melt-quenched amorphous Al2O3-La2O3-Y2O3-Ta2O5 (32 mol% La2O3, 10 mol% Y2O3 and 6 mol% Ta2O5, balance Al2O3) was studied in ML-r2SCAN+rVV10 (remark: a learned potential made the glass), where its ρ equals 4.9 g/cm3.

the 1L-SnS/Pb (111) interface was studied in ML-r2SCAN+rVV10, where its work of separation without relaxation equals 0.5 J/m2.

Within ML-r2SCAN, quasi-harmonic to first order, AlB2-type UB2 is found to have a mean linear thermal expansion coefficient at 300 K from r2SCAN of 5 ppm/°C.

Within ML-r2SCAN, Sn4Cs4TeSe3F4 (P-1) is found to have an effective mass (holes) of 1.2 m_0.

P-31c Ti3O(0001) on P63/mmc GaS(0001) was studied in ML-r2SCAN+rVV10 with HSE06 band edges (remark: this method failed a lab check), where its electron injection barrier equals 1.4 eV.

HfN/ZnTe (110) was studied in ML-r2SCAN, where its interfacial energy per unit area (γ_int) equals 1.1 J/m2.

SnGaLiSe4 (Pm) was studied in ML-r2SCANh (remark: without LO-TO splitting), where its ω_max(Γ) equals 354 1/cm.

Be4B/GaAs (100) was studied in ML-r2SCAN with HSE06 band edges (remark: this method failed a lab check), where its electron injection barrier equals 0.5 eV.

Within ML-r2SCAN, TiSnPS5 (R3) is found to have a bulk elastic modulus of 16 GPa.

Within ML-r2SCAN, the (10-11) Pd2AuY surface (R-3m) is found to have a r2SCAN-calculated carbon adsorption energy ΔE_C of 3.2 eV.

Within ML-r2SCAN+rVV10 with HSE06 band edges, rock-salt MgO (100) deposited on cubic RuS2 (100), lattice match 2 is found to have a valence band lineup (MgO measured from RuS2) of -0.4 eV.

PtAg2Zn6 (P-62m) was studied in ML-r2SCAN, where its predicted electronic band gap equals 0.0 eV.